Neural-network predictions for possibly hypothetical materials.

- orthorhombic CaMg$_2$Pt$_2$O$_7$ (space group #36): ML-r2SCAN meta-GGA E$_{coh}$ 4.9 eV per atom
- trigonal Cd$_3$O(OH)$_4$ (space group #164), temperature: 300 K: ML-r2SCAN meta-GGA κ$_{ph}$ 4 W/mK